an ML model of a dielectric-dependent hybrid+SOC predicts that the β-(Al$_{x}$Ga$_{1-x}$)$_{2}$O$_{3}$ (x = 0.625)/β-Al$_{0.25}$In$_{0.25}$Ga$_{1.5}$O$_{3}$ heterojunction grown on β-Ga$_{2}$O$_{3}$($\bar{2}$01) (remark: this method failed a lab check) has a conduction-band offset (β-Al$_{0.25}$In$_{0.25}$Ga$_{1.5}$O$_{3}$ minus β-Al$_{1.25}$Ga$_{0.75}$O$_{3}$) of -0.9 eV.
an ML model of a dielectric-dependent hybrid+SOC predicts that the KTa$_{x}$Nb$_{1-x}$O$_{3}$ (x = 0.25)/Ba$_{x}$Pb$_{1-x}$ZrO$_{3}$ (x = 0.5) heterojunction grown on SrZr$_{0.75}$Hf$_{0.25}$O$_{3}$(001) (remark: this method failed a lab check) has a conduction-band offset (Ba$_{0.5}$Pb$_{0.5}$ZrO$_{3}$ minus KTa$_{0.25}$Nb$_{0.75}$O$_{3}$) of 1.8 eV.
an ML model of a dielectric-dependent hybrid+SOC predicts that the LaGa$_{x}$Sc$_{1-x}$O$_{3}$ (x = 0.75)/LaAl$_{x}$Sc$_{1-x}$O$_{3}$ (x = 0.25) heterojunction grown on K$_{0.5}$Ag$_{0.5}$TaO$_{3}$(001) (remark: this method failed a lab check) has a conduction-band offset (LaAl$_{0.25}$Sc$_{0.75}$O$_{3}$ minus LaGa$_{0.75}$Sc$_{0.25}$O$_{3}$) of -0.1 eV.
an ML model of a dielectric-dependent hybrid+SOC predicts that PbTiO3/CaZrO3 on Ba0.5Pb0.5TiO3(001) (remark: this method failed a lab check) has a conduction-band offset (CaZrO$_{3}$ minus PbTiO$_{3}$) of 2.3 eV.
an ML model of a dielectric-dependent hybrid+SOC predicts that the β-Al$_{1.25}$In$_{0.25}$Ga$_{0.5}$O$_{3}$/β-(In$_{x}$Ga$_{1-x}$)$_{2}$O$_{3}$ (x = 0.125) heterojunction grown on β-Al$_{0.75}$In$_{0.25}$GaO$_{3}$($\bar{2}$01) (remark: this method failed a lab check) has a conduction-band offset (β-In$_{0.25}$Ga$_{1.75}$O$_{3}$ minus β-Al$_{1.25}$In$_{0.25}$Ga$_{0.5}$O$_{3}$) of -0.8 eV.
an ML model of a dielectric-dependent hybrid+SOC predicts that the BaSnO$_{3}$/PbTiO$_{3}$ heterojunction grown on SrSnO$_{3}$(001) (remark: this method failed a lab check) has a conduction-band offset (PbTiO$_{3}$ minus BaSnO$_{3}$) of 0.5 eV.
an ML model of a dielectric-dependent hybrid+SOC predicts that the β-(In$_{x}$Ga$_{1-x}$)$_{2}$O$_{3}$ (x = 0.25)/β-(Al$_{x}$Ga$_{1-x}$)$_{2}$O$_{3}$ (x = 0.625) heterojunction grown on β-Al$_{1.25}$In$_{0.5}$Ga$_{0.25}$O$_{3}$($\bar{2}$01) (remark: this method failed a lab check) has a conduction-band offset (β-Al$_{1.25}$Ga$_{0.75}$O$_{3}$ minus β-In$_{0.5}$Ga$_{1.5}$O$_{3}$) of 1.1 eV.
an ML model of a dielectric-dependent hybrid+SOC predicts that the PbSn$_{x}$Ti$_{1-x}$O$_{3}$ (x = 0.25)/BiScO$_{3}$ heterojunction grown on Ba$_{0.5}$Pb$_{0.5}$Hf$_{0.25}$Sn$_{0.75}$O$_{3}$(001) (remark: this method failed a lab check) has a conduction-band offset (BiScO$_{3}$ minus PbSn$_{0.25}$Ti$_{0.75}$O$_{3}$) of 0.8 eV.
an ML model of a dielectric-dependent hybrid+SOC predicts that the β-(In$_{x}$Ga$_{1-x}$)$_{2}$O$_{3}$ (x = 0.25)/β-(Al$_{x}$Ga$_{1-x}$)$_{2}$O$_{3}$ (x = 0.375) heterojunction grown on β-Al$_{0.5}$In$_{0.25}$Ga$_{1.25}$O$_{3}$($\bar{2}$01) (remark: this method failed a lab check) has a conduction-band offset (β-Al$_{0.75}$Ga$_{1.25}$O$_{3}$ minus β-In$_{0.5}$Ga$_{1.5}$O$_{3}$) of 0.7 eV.
an ML model of a dielectric-dependent hybrid+SOC gives the NaSbO$_{3}$/AgSbO$_{3}$ heterojunction grown on Ba$_{0.5}$Pb$_{0.5}$Hf$_{0.75}$Ti$_{0.25}$O$_{3}$(001) (remark: this method failed a lab check) a conduction-band offset (AgSbO$_{3}$ minus NaSbO$_{3}$) of -0.6 eV.
an ML model of a dielectric-dependent hybrid+SOC predicts that β-Al0.5Ga1.5O3/β-Al1.25In0.5Ga0.25O3 on β-Al0.5In0.25Ga1.25O3(001) (remark: this method failed a lab check) has a conduction-band offset (β-Al$_{1.25}$In$_{0.5}$Ga$_{0.25}$O$_{3}$ minus β-Al$_{0.5}$Ga$_{1.5}$O$_{3}$) of 0.1 eV.
an ML model of a dielectric-dependent hybrid+SOC predicts that the BiScO$_{3}$/CaSnO$_{3}$ heterojunction grown on K$_{0.5}$Na$_{0.5}$TaO$_{3}$(001) (remark: this method failed a lab check) has a conduction-band offset (CaSnO$_{3}$ minus BiScO$_{3}$) of -0.2 eV.
an ML model of a dielectric-dependent hybrid+SOC predicts that Sr0.5Pb0.5Zr0.75Hf0.25O3/LaScO3 on BaSn0.5Ti0.5O3(001) (remark: this method failed a lab check) has a conduction-band offset (LaScO$_{3}$ minus Sr$_{0.5}$Pb$_{0.5}$Zr$_{0.75}$Hf$_{0.25}$O$_{3}$) of 1.2 eV.
an ML model of a dielectric-dependent hybrid+SOC gives β-Al0.75In0.25GaO3/β-Al1.5In0.25Ga0.25O3 on β-Al0.25Ga1.75O3(010) (remark: this method failed a lab check) a conduction-band offset (β-Al$_{1.5}$In$_{0.25}$Ga$_{0.25}$O$_{3}$ minus β-Al$_{0.75}$In$_{0.25}$GaO$_{3}$) of 0.5 eV.
an ML model of a dielectric-dependent hybrid+SOC gives PbZr0.75Ti0.25O3/SrZr0.75Hf0.25O3 on PbSnO3(001) (remark: this method failed a lab check) a conduction-band offset (SrZr$_{0.75}$Hf$_{0.25}$O$_{3}$ minus PbZr$_{0.75}$Ti$_{0.25}$O$_{3}$) of 1.5 eV.
an ML model of a dielectric-dependent hybrid+SOC predicts that β-AlGaO3/β-Al1.5Ga0.5O3 on β-Al1.25Ga0.75O3(010) (remark: this method failed a lab check) has a conduction-band offset (β-Al$_{1.5}$Ga$_{0.5}$O$_{3}$ minus β-AlGaO$_{3}$) of 0.4 eV.